Machine-learning estimates, not calculations

crystal; symmetry; system; theory; result
monoclinic HfO2; P21/c; Mg replacing a Hf atom beside Be in place of one Hf atom; estimated HSE06; binding energy of the pair in charge state 0 1.46 eV
β-SiC; -; vacancy on the silicon site beside indium in place of one carbon atom; estimated HSE06; binding energy (Fermi level at the valence band's top) 4.61 eV